Properties predicted by machine learning for possibly hypothetical materials

Crystal	Symmetry	System	Functional	Remark	Result
NaGe2	C2/m	-	ML-r2SCAN	-	bulk modulus 37 GPa
ScO2	P6_222	Sc and O on each other's sites, charge: 0	ML-r2SCAN	-	energy to exchange two nearby atoms 9.6 eV
AgPdInO4	Imma	-	ML-r2SCAN	-	bulk modulus 141 GPa
MgHfO3(010)	Pc	-	ML-r2SCAN	-	surface energy 1.6 J/m2
C7H4BaBiSb2S2	P2_1/c	-	ML-r2SCAN+rVV10	-	shear modulus 15 GPa
BaSr2Si3O9	P-1	-	ML-r2SCAN	-	bulk modulus 73 GPa
Mo (110) in contact with TeO2 (100) (paratellurite structure)	-	-	ML-r2SCAN+rVV10 with HSE06 band edges	-	electron barrier 2.0 eV
InxAl1−xAs (x = 0.5625)/Zn0.5625Cd0.3125Mg0.125Se0.375Te0.625 heterojunction on a (001) GaSb substrate	-	-	ML-HSE06 with spin–orbit coupling	this method failed a lab check	hole barrier from the first layer into the second 0.3 eV
UPtSi2	C2/m	-	ML-r2SCAN	-	bulk modulus 134 GPa
Ca3RhPd(101)	Fmmm	-	ML-r2SCAN	-	adsorption energy of C by r2SCAN 2.5 eV
GaCrO3(0001)	R-3	-	ML-r2SCAN	-	ionization energy 5.4 eV
Tl12Si10Sn5O36	Fmm2	-	ML-r2SCAN	-	mean lattice thermal conductivity with one isotope of each element at 300 K by the Boltzmann equation in r2SCAN 0.6 W/(m K)